Values estimated by a neural network (not first-principles results).

1. orthorhombic Rh5TaZr6 in Immm, No. 71, (100)-oriented surface: ML-RPBE S adsorption energy (RPBE) -3.1 eV
2. orthorhombic B6C3Ti7 in Cmmm, No. 65, (130)-oriented surface: ML-r2SCAN CH3 adsorption energy (r2SCAN) -0.5 eV
3. trigonal Be16Hf4Mg16N3Sn in P-3m1, No. 164, (0001)-oriented surface: ML-BEEF-vdW, on RPBE's structures adsorption energy ΔE_O calculated with the BEEF-vdW functional -1.7 eV
4. Ag2HgGeS4 in Pna21, (110) surface: an ML model of the study of adsorption in HSE06+D4 (starting from r²SCAN+rVV10's structures) sulfur adsorption energy E_ads at the HSE06-D4 level 0.8 eV
5. Zr6Ni7Ag13 in Cmmm, (010) surface: ML-RPBE C adsorption energy (RPBE) 3.9 eV
6. orthorhombic Ca2Cr18Ir15Mg4Rh3 in Amm2, No. 38, (111)-oriented surface: ML-r2SCAN DFT-r2SCAN adsorption energy of atomic sulfur -2.9 eV
7. orthorhombic Ca5CuRh6 in Cmmm, No. 65, (010)-oriented surface: an ML model of the study of adsorption in HSE06+D4 (starting from r²SCAN's structures) hydrogen adsorption energy E_ads at the HSE06-D4 level -1.2 eV
8. orthorhombic CdHg5Mo18Nb3Ti3 in Cmm2, No. 35, (001)-oriented surface: ML-RPBE *CO adsorption energy ΔE from RPBE -0.3 eV